Machine-learning estimates, not calculations

crystal & functional & work of separation (WoS) [J m⁻²] \\
\hline
Ama2 Sr2SnS4(100) on Fm-3m ZrO2(110) & ML-predicted r²SCAN+rVV10 & 0.83 \\